Rough figures, taken from calculations and perturbed at random.

For the (N<sub>O</sub>–F<sub>i</sub>) defect complex in monoclinic zirconium dioxide (P2<sub>1</sub>/c, no. 14) (remark: N_O–F_i(0) can rearrange into a lower defect; N_O–F_i can rearrange into a lower defect; the host may rearrange around F_i(0); F_i can rearrange into a lower defect), we find the approximate hybrid DFT (HSE06) binding energy of the complex (positive if bound) for neutral defects to be about 2.28 eV.
If approximate DFT (r2SCAN) is used for Pt alloyed with Cu (T = 500 K), the resulting segregation energy at the most favorable site is -0.10 eV.
In the approximate DFT (r2SCAN) description of Na diffusing interstitially in zinc blende boron nitride (singly positive), the migration barrier for 3D diffusion is about 1.9 eV.
Question: For Ru diffusing interstitially in monoclinic hafnia (singly positive, unpaired electrons: 1), what is the (1 0 0) in-plane migration barrier in approximate hybrid DFT (HSE06)? Answer: about 3.91 eV.
Approximate DFT (r2SCAN) E<sub>rel</sub> (As site, Al<sub>0.5</sub>Ga<sub>0.5</sub>As atomic layer 2, main interface site = 0) for Bi in place of As at the interface of Al0.5Ga0.5As on GaAs(001) (1.56×10¹⁴ per cm²): 0.2 eV.
Approximate r²SCAN+rVV10 with HSE06 band edges p-type barrier height for the PrPt<sub>2</sub>(110) [Fd-3m]/CuAlSe<sub>2</sub>(110) [I-42d] contact (remark: this method failed a lab check: a barrier's change between two metals on one substrate; 4f levels left out): 0.9 eV.
With approximate r²SCAN+rVV10 with HSE06 band edges, the p-type barrier height for C2/m TaAs2(20-1) on Pnma Sr2Sn(001) (remark: this method failed a lab check: a barrier's change between two metals on one substrate) is 0.49 eV.
